Na2PuSe3 (No. 12) / ML-HSE06, on the structure from r²SCAN / electronic permittivity in HSE06: 6.30
Ga3CoHg2Br9Cl3 (P1) / ML-r²SCAN+rVV10 / hole mass: 6.8 m_e
Ba4CrFeCoC5 (C2/m) / ML-HSE06 / predicted band gap: 0.00 eV
Cu2ZnSiTe4 (I-42m), Tb on Cu's site, in the growth that favours it most / ML-r²SCAN+rVV10 with HSE06 band edges (remark: further charges may be stable) / formation energy with Fermi level in mid gap: 3.06 eV